All values below are estimates from a machine-learned model of what the named method would give, not calculations or measurements. Some random noise has been added.

Estimated work of adhesion (energy per area to part the interface into relaxed surfaces, leaving the impurity where the energy is lower) for Co(0001) deposited over C at a dose of 2.1e14 cm^-2 on fluorite-type ThO$_{2}$(111) (remark: not checked against measurements) (ML-predicted r²SCAN): 1.22 J/m^2.
The interface segregation energy (referenced to the dopant inside the semiconductor, negative if the best interface site attracts it) obtained with ML-predicted r²SCAN for a single vanadium interstitial located at the SiGe(001)/Rh$_{2}$Ge boundary (remark: an idealized interface) is -1.94 eV.
Result for the Pd interstitial held at a cluster of three Ge substituted next to a vacancy in diamond cubic Si, ML-predicted HSE06 level, interstitial binding energy (relative to the existing neutral cluster and a distant neutral interstitial, positive if bound): about 3.5 eV.
In this work, the pair binding energy for neutral defects (energy cost of separating the pair) for V_Ge–Ni_Ge in diamond-cubic germanium at the ML-predicted HSE06 level is 0.8 eV.
Result for the C-on-Si substitution at the boundary between Si(111) and a film of Mo (remark: an idealized interface), ML-predicted r²SCAN level, segregation energy (best interface site versus semiconductor bulk, negative values favour pile-up): -0.1 eV.
With exchange and correlation described by ML-predicted HSE06, the pair binding energy (neutral pair from neutral constituents, positive = bound) for the Sb_O-Br_O complex in zircon-type ZrSiO4 is 3.8 eV.
ML-predicted r²SCAN predicts the interface segregation energy (lowest-energy interface site minus semiconductor bulk site) for the B_i defect in the interfacial region of ZrOs/Si(001) (remark: an idealized interface) to be -3.1 eV.
The value we adopt for the ML-predicted r²SCAN bulk-to-interface transfer energy (dopant energy at the best interface site minus that in the semiconductor) of Li (bcc) on SiGe(001) with Ta at an interstitial site at the interface (remark: an idealized interface) is -1.8 eV.
Applied to a Co–Sc defect pair (Co_i–Sc_i) in cubic diamond (carbon), ML-predicted HSE06 gives the E_bind (isolated defects minus complex) for neutral pair from neutral constituents as 5.0 eV.
According to ML-predicted r²SCAN, the interface segregation energy (lowest-energy interface site minus semiconductor bulk site) for interstitial Ta placed at the RhSi (FeSi type)-on-Si(110) interface (remark: an idealized interface) equals about -2.78 eV.
System: O_{Si}–Co_{Si} in zincblende SiGe (chemically ordered alloy); functional: ML-predicted HSE06; binding energy (positive if they attract) (between neutral defects): 1.1 eV.
For the impurity-modified work of separation of a layer of Mo(110) on a substrate of rock salt-type NbC(001) with 7.0 atoms/nm² of F sandwiched between them (remark: this method has passed no lab check, and failed one on pairs that react), ML-predicted r²SCAN+rVV10 yields 1.16 J/m^2.
Turning to the F_Ge-Ag_Si associate in zinc-blende Si0.5Ge0.5 (an ordered alloy), the ML-predicted HSE06 Eb (positive means attraction) for neutral pair from neutral constituents amounts to about 2.6 eV.
For the complex binding energy for neutral defects (positive = bound) of Ca on Ge's site next to interstitial N in zinc-blende SiGe (F-43m, an ordered alloy), ML-predicted HSE06 yields 2.6 eV.
For a vacancy of Ce next to Ge on Ce's site in ceria (CeO2) (Fm-3m), the pair binding energy for neutral pair from neutral constituents (> 0 is attractive) at the ML-predicted HSE06 level of theory is 2.20 eV.
Property: interfacial segregation energy (energy at the preferred interface site, taking the semiconductor interior as zero); system: Sb at a site normally held by Si where Yb meets SiGe(110) (remark: an idealized interface); ML-predicted r²SCAN value: about -2.0 eV.
Here the Eb for neutral pair from neutral constituents (positive if bound) for the chromium–chromium complex (Cr_i–Cr_Ga) in zinc-blende gallium monoarsenide is given by ML-predicted HSE06 as 1.98 eV.
